Predictions of a model fitted to DFT for materials that may not exist (not simulated directly).

ML-r²SCAN run on ZrY2N2(010) surface [C2/c] finished: adsorption energy of H by r2SCAN = -1.05 eV
an ML model of the study of adsorption in HSE06+D4 (starting from r2SCAN's structures) run on Mg3Ni5Th(021) surface [Cmcm] finished: adsorption energy of CO by HSE06+D4 = -2.30 eV
an ML model of the study of adsorption in HSE06+D4 (starting from r2SCAN+rVV10's structures) run on NbHfTe4(111) surface [P2/m] finished: adsorption energy of S by HSE06+D4 = -0.38 eV
an ML model of the study of adsorption in HSE06 (starting from r2SCAN+rVV10's structures) run on InZrPt2(100) surface [Pmmn] finished: adsorption energy of S by HSE06 = -1.94 eV